Values estimated by a neural network (not first-principles results).

[ML-r²SCAN] CsK20Sr2BiPb25 in P-1: conduction-band effective mass = 0.66 m_0
[ML-r2SCAN+U] monoclinic TaW5O20N in Cm: conduction-band effective mass = 0.98 m_0